Estimates from a network trained on simulations.

When tetragonal Ni3P (110) on top of orthorhombic GeSe (100) is calculated with ML-r2SCAN+rVV10 (remark: this method failed a lab check), the work of interfacial separation is 1.10 J/m^2. When tetragonal HfO2 (001) on top of orthorhombic Ag2SO4 (011) is calculated with ML-r2SCAN+rVV10 (remark: this method failed a lab check), the work of interfacial separation is 1.01 J/m^2.